Estimated by a model fitted to DFT

Compound & Theory & Remark & Work of separation per unit area [J m-2] \\
\hline
R-3m RbNdS2(10-14) on Fm-3m BaO(100) & estimated r2SCAN+rVV10 & - & 0.6 \\
film of fcc Co(111) on K2O(111) & estimated r2SCAN+rVV10 & this method failed a lab check: work of separation & 0.7 \\
F-43m CdSe(110) on Fm-3m RbH(100) & estimated r2SCAN+rVV10 & - & 0.6 \\
film of V3Sb(100) on TiSe(10-10) & estimated r2SCAN+rVV10 & - & 2 \\
film of AlNbO4(20-1) on AgScSe2(10-14) & estimated r2SCAN+rVV10 & - & 0.9 \\
film of Ru2Si(010) on Cu2O(110) & estimated r2SCAN+rVV10 & this method failed a lab check: work of separation & 2.3 \\
P4/mbm Nb3B2(100) on Cmcm BaPdS2(110) & estimated r2SCAN+rVV10 & this method failed a lab check: work of separation & 2.4 \\
film of bcc W(110) on ZnF2(100) & estimated r2SCAN+rVV10 & this method failed a lab check: work of separation & 2 \\
film of Mo5Ge3(110) on HgIn(01-12) & estimated r2SCAN+rVV10 & - & 2.2 \\
film of Fe(110) on Ta3N5(001) & estimated r2SCAN+rVV10 & this method failed a lab check: work of separation & 2.7 \\
film of Ir3Si(001) on RhTe(10-10) & estimated r2SCAN+rVV10 & - & 2.4 \\
Pm-3m PdCu3(111) on R-3 MgTiO3(0001) & estimated r2SCAN+rVV10 & this method failed a lab check: work of separation & 0.9 \\
film of HgCdTe2(100) [zincblende (110)] on SrTiN2(001) & estimated r2SCAN+rVV10 & - & 0.5 \\
film of Co2AlSi2(01-11) on La2TiO5(001) & estimated r2SCAN+rVV10 & this method failed a lab check: work of separation & 1.8 \\
film of PrScO3(100) on Mg2NF(101) & estimated r2SCAN+rVV10 & - & 1.3 \\
film of Hf(10-10) on Mo5Si3(100) & estimated r2SCAN+rVV10 & - & 4.5 \\